Neural-network predictions for materials that may not exist:

When F on O's site in NaZnPO4 (P21/c) is calculated with ML-HSE06 (remark: further charges may be stable), the (0/+1) defect level above the top of the valence band is 4.2 eV.
When an iron dopant on a zinc site in Sr₉Cu₂Zn₄O₁₄ (C2/m, No. 12) is calculated with ML-HSE06 (remark: further charges may be stable), the (0/+1) defect level above the top of the valence band is 2.5 eV.
When a vacant oxygen site in SrLaMgNbO₆ (Pc, No. 7) is calculated with ML-DD-RSH-CAM (remark: further charges may be stable), the (0/+1) defect level above the top of the valence band is 5.0 eV.
We ran ML-r2SCAN with HSE06 band edges on a fluorine dopant on an oxygen site in BaAc₂In₂O₇ (P4₂/mnm, No. 136) (remark: further charges may be stable) and found that its (0/+1) defect level above the top of the valence band is 3.8 eV.
When F on Se's site in BSe (P63/mmc) is calculated with ML-r2SCAN with HSE06 band edges (remark: further charges may be stable), the (0/+1) defect level above the top of the valence band is 0.7 eV.
When hydrogen in an interstitial position in ordered Sc₂Se₀.₅S₂.₅ (C2/m, No. 12) is calculated with ML-HSE06 (remark: further charges may be stable), the (0/+1) defect level above the top of the valence band is 0.9 eV.
We ran ML-HSE06 on a carbon dopant on a nitrogen site in LaAlN₂ (Pmmn, No. 59) (remark: further charges may be stable) and found that its (0/+1) defect level above the top of the valence band is 0.4 eV.
When a nitrogen self-interstitial in zinc blende InN is calculated with ML-r2SCAN+rVV10 with HSE06 band edges (remark: further charges may be stable), the (0/+1) defect level above the top of the valence band is 0.6 eV.
We ran ML-HSE06 on an arsenic dopant on a sulfur site in NdPS (Pnma, No. 62) (remark: further charges may be stable; 4f levels left out) and found that its (0/+1) defect level above the top of the valence band is 0.2 eV.
When a vanadium self-interstitial in BiVO₄ (C2, No. 5) is calculated with ML-r2SCAN with HSE06 band edges (remark: further charges may be stable), the (0/+1) defect level above the top of the valence band is 3.0 eV.
When a hafnium dopant on an aluminum site in Al₂O₃ (R3̄c, No. 167) is calculated with ML-DD-RSH-CAM (remark: further charges may be stable), the (0/+1) defect level above the top of the valence band is 8.1 eV.
We ran ML-r2SCAN with HSE06 band edges on Br on Se's site in LaSeF (P63/mmc) (remark: further charges may be stable) and found that its (0/+1) defect level above the top of the valence band is 2.6 eV.